formula & symmetry & system & theory & remark & result \\
\hline
trigonal KMnSbI6 & P312 & - & ML-r2SCAN+U+rVV10 & - & estimated electronic band gap 2.7 eV \\
orthorhombic lead carbonate & Pnma & Sr_Pb, in the growth regime where the defect forms most readily & ML-r2SCAN with HSE06 band edges & further charges may be stable & defect formation energy at mid-gap 0.0 eV \\
PbSnO3/Ba0.5Pb0.5SnO3 interface, (001) orientation, at the in-plane lattice constant of PbTiO3 & - & - & an ML model of a dielectric-dependent hybrid+SOC & this method failed a lab check & conduction band offset E_c(Ba0.5Pb0.5SnO3) − E_c(PbSnO3) -0.4 eV \\
CsFe2S3 & Cmcm & - & ML-r2SCAN+rVV10 and HSE06 & - & static dielectric constant 8 \\